All values below are estimates from a machine-learned model of what the named method would give, not calculations or measurements. Some random noise has been added.

Q: What is the estimated r²SCAN interface segregation energy (lowest-energy interface site minus semiconductor bulk site) for the Co interstitial at the Si (110) face beneath a layer of PdSi (remark: an idealized interface)? A: -1.5 eV.
Estimated r²SCAN segregation energy for an interstitial Ru atom in the interfacial region of ZrGe/Ge (001) (remark: an idealized interface): -3.3 eV.
What does estimated r²SCAN give for the interfacial dopant segregation energy of Ga occupying one Si site at the interface of SiGe (001) with an overlayer of Ca (remark: an idealized interface)? about -0.62 eV.
Using estimated r²SCAN, we find that the minimum segregation energy (interface minus semiconductor interior, at the most favourable site) for Zn at an interstitial site sitting between the Yb (fcc) film and the Ge (110) surface (remark: an idealized interface) is -2.63 eV.
Method: estimated r²SCAN; property: segregation energy; structure: TaNi₂Ga on Si (110) with one C atom in place of a host Si atom at the interface (remark: an idealized interface); value: -0.8 eV.
In the case of Re (hcp) on Ge (110) with an interstitial vanadium atom at the interface (remark: an idealized interface), the dopant segregation energy from estimated r²SCAN is about -2.94 eV.
The estimated r²SCAN segregation energy per atom (most stable interface position minus a position inside the semiconductor) for a single Pd interstitial at the boundary between SiGe₃ (001) and a film of a-Hf₀.₇Ga₀.₃O₁.₈₅ (remark: an idealized interface; a learned potential made the glass) is 0.0 eV.
The estimated r²SCAN value of the segregation energy per dopant atom for an interface between ZrNi₂Ga and Ge (110) containing S occupying one Ge site (remark: an idealized interface) is about -3.5 eV.
The predicted best-site segregation energy (interface minus semiconductor interior) for the Ag_i defect sitting between the a-Y₀.₆B₀.₄O₁.₅ film and the Si (001) surface (remark: an idealized interface; a learned potential made the glass), using estimated r²SCAN, is about -0.9 eV.
Question: For an interface between VGe₂ and SiGe (001) containing Sn on the Si sublattice (remark: an idealized interface), what is the bulk-to-interface segregation energy in estimated r²SCAN? Answer: about -0.2 eV.
For the TiSi/SiGe (001) interface with a single Au interstitial (remark: an idealized interface), we find the estimated r²SCAN energy of segregation (dopant at the optimal interface site minus dopant in the semiconductor) to be -3.00 eV.
